Machine-learning estimates, not calculations

Crystal & Theory & Remark & Work of separation [J/m²] \\
\hline
Fd$\bar{3}$m zinc ferrite (110) covered by Pnma lanthanum lutetium oxide (100) & estimated r2SCAN+rVV10 & - & 2.68 \\
I4/mmm Gd2BiO2(101) on P-421m BaSe3(001) & estimated r2SCAN+rVV10 & this method failed a lab check: work of separation & 1.22 \\
Cc Cu2GeS3(010) on I4/mcm Ba3SiO5(112) & estimated r2SCAN+rVV10 & - & 0.8 \\
P4/nmm neodymium oxychloride (001) covered by I4/mmm titanium hydride (112) & estimated r2SCAN+rVV10 & this method failed a lab check: work of separation & 0.46 \\
P6$_3$/mmc Ti$_2$InN(0001) covered by Pm$\bar{3}$n tungsten(111) & estimated r2SCAN+rVV10 & - & 5.13 \\
R$\bar{3}$m arsenic(0001) covered by Im$\bar{3}$m molybdenum(111) & estimated r2SCAN+rVV10 & - & 2.68 \\
sodium fluoride (001) covered by Cu$_3$Au(111) & estimated r2SCAN+rVV10 & this method failed a lab check: a work of adhesion's change between two substrates & 0.4 \\
P-6m2 MoC(10-11) on Fm-3m KCl(110) & estimated r2SCAN+rVV10 & this method failed a lab check: work of separation & 0.58 \\
Fm$\bar{3}$m rubidium telluride (111) covered by F$\bar{4}$3m silicon carbide (100) & estimated r2SCAN+rVV10 & - & 0.29 \\
Pm$\bar{3}$m TmAu(100) covered by I4/m Ti$_5$Se$_4$(110) & estimated r2SCAN+rVV10 & - & 1.87 \\
I$\bar{4}$2d silver aluminum telluride (110) covered by Pm$\bar{3}$m thorium monotelluride (110) & estimated r2SCAN+rVV10 & this method failed a lab check: work of separation & 0.91 \\
P3$_1$21 germanium dioxide (10$\bar{1}$0) covered by P6$_3$/mmc V$_2$GaC(0001) & estimated r2SCAN+rVV10 & this method failed a lab check: work of separation & 4.34 \\
Pm$\bar{3}$m cesium chloride (110) covered by Pm$\bar{3}$m FeCo(110) & estimated r2SCAN+rVV10 & this method failed a lab check: work of separation & 0.5 \\
Fd$\bar{3}$m silicon(111) covered by I4$_1$/amd dimolybdenum nitride (101) & estimated r2SCAN+rVV10 & this method failed a lab check: work of separation & 4.08 \\
Fm$\bar{3}$m lithium telluride (111) covered by P$\bar{3}$m1 praseodymium oxysulfide (0001) & estimated r2SCAN+rVV10 & - & 0.57 \\
Pm-3m ScRh3(110) on R-3m RbNdS2(10-11) & estimated r2SCAN+rVV10 & this method failed a lab check: work of separation & 1.2 \\
Cmcm CrB(010) on Fd-3m Si(100) & estimated r2SCAN+rVV10 & this method failed a lab check: work of separation & 3.68 \\
P6/mmm BaAg$_5$(10$\bar{1}$0) covered by Pm$\bar{3}$m HfRu(100) & estimated r2SCAN+rVV10 & - & 2.81 \\
P31c germanium nitride (10$\bar{1}$0) covered by Fm$\bar{3}$m sodium chloride (100) & estimated r2SCAN+rVV10 & - & 0.81 \\
niobium carbide (110) covered by CuZn(110) & estimated r2SCAN+rVV10 & this method has passed no lab check, and failed one on pairs that react & 3.02 \\
Cmcm hafnium digermanide (010) covered by Cmcm Pd$_3$S(110) & estimated r2SCAN+rVV10 & - & 3.31 \\
Fm-3m SrSe(100) on P42/mnm MgF2(110) & estimated r2SCAN+rVV10 & - & 0.49 \\
P4$_2$/ncm gold(I) bromide (001) covered by P6$_3$/mmc titanium monoselenide (10$\bar{1}$0) & estimated r2SCAN+rVV10 & this method failed a lab check: work of separation & 0.22 \\
Cmcm Hf$_3$AlN(021) covered by Fm$\bar{3}$m palladium(111) & estimated r2SCAN+rVV10 & - & 5.17 \\
Immm Nb$_3$B$_4$(001) covered by Fm$\bar{3}$m titanium carbide (100) & estimated r2SCAN+rVV10 & - & 3.5 \\
P63mc Ru7B3(10-10) on R-3c IrF3(10-14) & estimated r2SCAN+rVV10 & this method failed a lab check: work of separation & 3.25 \\
Pnma Co2Si(101) on Pnma IrGe(001) & estimated r2SCAN+rVV10 & - & 3.8 \\
P4/nmm AgLaOS(102) covered by Fd$\bar{3}$m YPt$_2$(100) & estimated r2SCAN+rVV10 & this method failed a lab check: work of separation & 1.77 \\
R$\bar{3}$c rhodium trifluoride (01$\bar{1}$2) covered by Pnma gadolinium orthogallate (110) & estimated r2SCAN+rVV10 & - & 2.25 \\
Fm$\bar{3}$m magnesium stannide (111) covered by P$\bar{3}$m1 magnesium antimonide (10$\bar{1}$1) & estimated r2SCAN+rVV10 & - & 0.93 \\
C2/m magnesium metavanadate (001) covered by P6$_3$/mmc boron nitride (0001) & estimated r2SCAN+rVV10 & - & 0.27 \\
I4/mcm strontium disulfide (112) covered by P4/nmm calcium hydride bromide (001) & estimated r2SCAN+rVV10 & - & 0.26 \\